formula & space group & functional & estimated band gap [eV] \\
\hline
Y2Sc4Pd9Se6 & Fmmm & ML-r²SCAN & 0.00 \\